Machine-learning estimates, not calculations

P-421m BaSe3(100) on F-43m InP(111)A by surrogate r2SCAN+rVV10 => ideal work of separation 1.01 J/m^2
cubic ScPt$_3$ (110)/NaCl-type InTe (111) by surrogate r2SCAN+rVV10 => ideal work of separation 2.88 J/m^2
NaCl-type InTe (111)/orthorhombic SnS (100) by surrogate r2SCAN+rVV10 (remark: this method failed a lab check: work of separation) => ideal work of separation 0.39 J/m^2
tetragonal ZnSnAs$_2$ (110)/cubic GaSb (110) by surrogate r2SCAN+rVV10 => ideal work of separation 1.46 J/m^2
monoclinic Hf$_2$Te (001)/cubic Cu$_3$VS$_4$ (100) by surrogate r2SCAN+rVV10 (remark: this method failed a lab check: work of separation) => ideal work of separation 1.13 J/m^2
cubic ScAl$_3$ (111)/orthorhombic BaBr$_2$ (001) by surrogate r2SCAN+rVV10 (remark: this method failed a lab check: work of separation) => ideal work of separation 0.52 J/m^2
B2 NdCd (100)/cubic LaRh$_2$ (111) by surrogate r2SCAN+rVV10 => ideal work of separation 2.85 J/m^2
hexagonal Zn (0001)/tetragonal PdHg (101) by surrogate r2SCAN+rVV10 => ideal work of separation 1.73 J/m^2
D019 Ti$_3$Al (0001)/hexagonal Nb$_2$GaC (0001) by surrogate r2SCAN+rVV10 => ideal work of separation 4.75 J/m^2
B1 ThSe (100)/β-SiB$_3$ (010) by surrogate r2SCAN+rVV10 (remark: this method failed a lab check: work of separation) => ideal work of separation 2.02 J/m^2
hexagonal Ru$_7$B$_3$ (11$\bar{2}$0)/hexagonal TaSi$_2$ (10$\bar{1}$0) by surrogate r2SCAN+rVV10 => ideal work of separation 5.19 J/m^2
cubic TiC (100)/cubic TmAu (100) by surrogate r2SCAN+rVV10 => ideal work of separation 2.76 J/m^2
rhombohedral RbHoSe$_2$ (0001)/hexagonal LaSeF (10$\bar{1}$2) by surrogate r2SCAN+rVV10 => ideal work of separation 0.49 J/m^2
orthorhombic Ag$_3$Sn (100)/monoclinic Ni$_3$Sn$_4$ (001) by surrogate r2SCAN+rVV10 => ideal work of separation 1.63 J/m^2
Pnma ZrPtGe(100) on F-43m CuI(100) by surrogate r2SCAN+rVV10 (remark: this method failed a lab check: work of separation) => ideal work of separation 1.72 J/m^2
wurtzite-kesterite Ag$_2$ZnSiS$_4$ (010)/wurtzite-stannite Cu$_2$CdSiS$_4$ (010) by surrogate r2SCAN+rVV10 => ideal work of separation 0.77 J/m^2
face-centered cubic Pd (110)/tetragonal K$_2$PdCl$_4$ (100) by surrogate r2SCAN+rVV10 (remark: this method failed a lab check: work of separation) => ideal work of separation 0.8 J/m^2
tetragonal Co$_2$B (211)/trigonal SiO$_2$ (10$\bar{1}$0) by surrogate r2SCAN+rVV10 (remark: this method failed a lab check: work of separation) => ideal work of separation 2.46 J/m^2
I4/mcm Ta5Si3(110) on P-4m2 CdZnTe2(100) [zincblende (110)] by surrogate r2SCAN+rVV10 (remark: this method failed a lab check: work of separation) => ideal work of separation 2.02 J/m^2
P4/mmm Ba2Nb5O9(001) on Fd-3m LiGa(110) by surrogate r2SCAN+rVV10 => ideal work of separation 1.26 J/m^2
Co2Si-type Ni$_2$Ge (001)/cubic LuMg (110) by surrogate r2SCAN+rVV10 => ideal work of separation 4.06 J/m^2
zinc blende-structured SiC (110)/Sc (0001) interface by surrogate r2SCAN+rVV10 (remark: this method failed its lab check) => ideal work of separation 4.06 J/m^2
tetragonal WSi$_2$ (001)/half-Heusler YNiSb (110) by surrogate r2SCAN+rVV10 (remark: this method failed a lab check: work of separation) => ideal work of separation 2.5 J/m^2
NaCl-type HgPo (110)/B3 AlSb (110) by surrogate r2SCAN+rVV10 (remark: this method failed a lab check: work of separation) => ideal work of separation 1.11 J/m^2